Estimated by a model fitted to DFT

We ran ML-estimated r2SCAN+rVV10 on ThP (100) [Fm-3m] on a ZrNi<sub>3</sub> (10-10) [P6<sub>3</sub>/mmc] substrate and found that its separation work is 3.1 J m-2. We ran ML-estimated r2SCAN+rVV10 on Cr<sub>2</sub>AlC (0001) [P6<sub>3</sub>/mmc] on a SrS<sub>2</sub> (100) [I4/mcm] substrate (remark: this method failed a lab check: work of separation) and found that its separation work is 3.4 J m-2. We ran ML-estimated r2SCAN+rVV10 on Ru (10-10) [P6<sub>3</sub>/mmc] on a MgO<sub>2</sub>H<sub>2</sub> (0001) [P-3m1] substrate (remark: this method failed a lab check: work of separation) and found that its separation work is 0.6 J m-2. When R-3m Bi(01-12) on Im-3m Na(100) is calculated with ML-estimated r2SCAN+rVV10, the separation work is 0.9 J m-2. When P42/n Hf3Ge(100) on Cmcm Pd3S(001) is calculated with ML-estimated r2SCAN+rVV10, the separation work is 4.3 J m-2. We ran ML-estimated r2SCAN+rVV10 on Cmmm Ta5B6(010) on R-3m Bi(0001) and found that its separation work is 1.1 J m-2. We ran ML-estimated r2SCAN+rVV10 on Pb (100) [Fm-3m] on a V<sub>6</sub>Si<sub>5</sub> (010) [Ibam] substrate and found that its separation work is 1.8 J m-2. When YRh<sub>2</sub> (100) [Fd-3m] on a GdGaO<sub>3</sub> (100) [Pnma] substrate is calculated with ML-estimated r2SCAN+rVV10 (remark: this method failed a lab check: work of separation), the separation work is 2.2 J m-2. We ran ML-estimated r2SCAN+rVV10 on Bi<sub>3</sub>Se<sub>4</sub> (0001) [R-3m] on a HfO<sub>2</sub> (010) [Pbca] substrate (remark: this method failed a lab check: work of separation) and found that its separation work is 0.7 J m-2. When Pnma Ni2Si(001) on Pnnm FeP2(001) is calculated with ML-estimated r2SCAN+rVV10 (remark: this method failed a lab check: work of separation), the separation work is 3.6 J m-2. We ran ML-estimated r2SCAN+rVV10 on Al (110) [Fm-3m] on a ScAuSn (110) [F-43m] substrate (remark: this method failed a lab check: work of separation) and found that its separation work is 1.9 J m-2. We ran ML-estimated r2SCAN+rVV10 on P6/mmm LaGa2(10-12) on Im-3m W(100) and found that its separation work is 4 J m-2. When ScAl<sub>3</sub> (111) [Pm-3m] on a TbAs (100) [Fm-3m] substrate is calculated with ML-estimated r2SCAN+rVV10, the separation work is 1.4 J m-2. When CoSi (110) [P2<sub>1</sub>3] on a RbH (110) [Fm-3m] substrate is calculated with ML-estimated r2SCAN+rVV10 (remark: this method failed a lab check: work of separation), the separation work is 1 J m-2. When PtSn<sub>2</sub> (111) [Fm-3m] on a CaCd<sub>2</sub>As<sub>2</sub> (10-11) [P-3m1] substrate is calculated with ML-estimated r2SCAN+rVV10 (remark: this method failed a lab check: work of separation), the separation work is 0.8 J m-2. We ran ML-estimated r2SCAN+rVV10 on HoAs (100) [Fm-3m] on a ZrRh<sub>3</sub> (111) [Pm-3m] substrate and found that its separation work is 2.6 J m-2. We ran ML-estimated r2SCAN+rVV10 on CoGa (110) [Pm-3m] on a BaBiO<sub>3</sub> (111) [C2/m] substrate (remark: this method failed a lab check: work of separation) and found that its separation work is 1.9 J m-2. We ran ML-estimated r2SCAN+rVV10 on Fm-3m InTe(110) on Pm-3m BaZrO3(110) (remark: this method failed a lab check: work of separation) and found that its separation work is 1.1 J m-2. When CdGeAs<sub>2</sub> (100) [I-42d] on a Sr<sub>3</sub>Sn<sub>2</sub>O<sub>7</sub> (100) [Cmcm] substrate is calculated with ML-estimated r2SCAN+rVV10, the separation work is 0.6 J m-2. We ran ML-estimated r2SCAN+rVV10 on P21/m Ir4Si5(001) on P4/mmm Sr2Nb5O9(001) and found that its separation work is 1.4 J m-2. When KLaO<sub>2</sub> (0001) [R-3m] on a SrZnO<sub>2</sub> (001) [Pnma] substrate is calculated with ML-estimated r2SCAN+rVV10, the separation work is 0.3 J m-2. When R-3m PtTe(0001) on Fd-3m Si(111) is calculated with ML-estimated r2SCAN+rVV10 (remark: this method failed a lab check: work of separation), the separation work is 1.5 J m-2. When PtSe<sub>2</sub> (0001) [P-3m1] on a Pd<sub>2</sub>B (010) [Pnnm] substrate is calculated with ML-estimated r2SCAN+rVV10, the separation work is 1.2 J m-2. We ran ML-estimated r2SCAN+rVV10 on ZrO<sub>2</sub> (111) [Fm-3m] on a SrO (100) [Fm-3m] substrate and found that its separation work is 0.5 J m-2.